crystal	method	interface dipole potential [eV]
hexagonal Re(10-10) on top of monoclinic MgMoO4(110)	ML-r²SCAN+rVV10	1.06